Learned estimates of DFT results for real and hypothetical materials (not simulated directly):

compound & theory & remark & effective metal work function [eV] \\
\hline
CrW–a-Al$_2$O$_3$ interface & ML-DFT-r2SCAN & a learned potential made the glass; this method failed a lab check & 4.07 \\
W$_3$Pb–a-HfO$_2$ interface, interfacial oxygen 2 nm⁻² & ML-DFT-r2SCAN & a learned potential made the glass; this method failed a lab check & 4.41 \\
Pt3Bi on amorphous ZrO2 & ML-DFT-r2SCAN & a learned potential made the glass; this method failed a lab check & 4.58 \\
La$_3$Cd–a-ZrO$_2$ interface & ML-DFT-r2SCAN & a learned potential made the glass; this method failed a lab check & 3.58 \\